Predictions of a model fitted to DFT for known or invented materials (not calculations):

At the ML-r2SCAN+U, with HSE06's ε∞ level, Li6MnAlV13O38 (P-1) shows a static dielectric constant of 13.2. According to ML-r2SCAN and r2SCAN+rVV10, HgBa2I6 (P2_1/c, #14) has a static dielectric constant of 11.0. At the ML-r2SCAN and r2SCAN+rVV10 level, ScFrS2 (R-3m, #166) shows a static dielectric constant of 14.1. At the ML-r²SCAN level, ScCrO4Cl (P-1) shows a static dielectric constant of 10.4. At the ML-r2SCAN+U and HSE06 level, Mg3Fe3Sb4O16 (P1, #1) shows a static dielectric constant of 11.4. At the ML-r2SCAN and r2SCAN+rVV10 level, Gd4Ga6Si3Se6S15 (Pbcn) shows a static dielectric constant of 11.0. According to ML-r²SCAN, Zn2OTe (I-42d, #122) has a static dielectric constant of 13.5. According to ML-r2SCAN+U and PBEsol+U, PrAsOsO6 (P-31c, #163) has a static dielectric constant of 20.1. At the ML-r2SCAN and r2SCAN+rVV10 level, AlAg3Te3 (P2_1/c, #14) shows a static dielectric constant of 13.1. According to ML-r2SCAN and r2SCAN+rVV10, AsS2 (C2) has a static dielectric constant of 10.2. At the ML-HSE level, Cd2Ge7O16 (P-4b2, #117) shows a static dielectric constant of 9.8. At the ML-r²SCAN level, Sr2YInTe5 (Cmc21) shows a static dielectric constant of 16.3. According to ML-r²SCAN, K3VS8 (I-42m, #121) has a static dielectric constant of 8.7. According to ML-r2SCAN and r2SCAN+rVV10, UAgS3 (Pnma, #62) has a static dielectric constant of 21.2. According to ML-r²SCAN, GeNbN3 (P3121) has a static dielectric constant of 21.5. At the ML-r2SCAN+U+rVV10 and HSE06 level, C4H6NiO6 (P4/nbm) shows a static dielectric constant of 4.01.